Values estimated by a neural network (not simulated directly).

With ML-r²SCAN+rVV10, we obtain for Fm-3m LaS(100) on I-42m V3S(110) (remark: this method failed a lab check) a W_sep of 1.67 J/m^2.
With ML-r2SCAN, we obtain for La2Rh3CuAs4 (space group Fmm2) a predicted bandgap energy of 0.00 eV.
With ML-r2SCAN, we obtain for a (110)-oriented YbP surface (space group Fm-3m) a WF of 4.24 eV.
Calculations on In0.1875Al0.0625Ga0.75Sb/Al0.25Ga0.75Sb on In0.125Ga0.875Sb(001) with ML-HSE06+SOC (remark: this method failed a lab check) yield a barrier height for electrons going from the first layer to the second layer of 0.21 eV.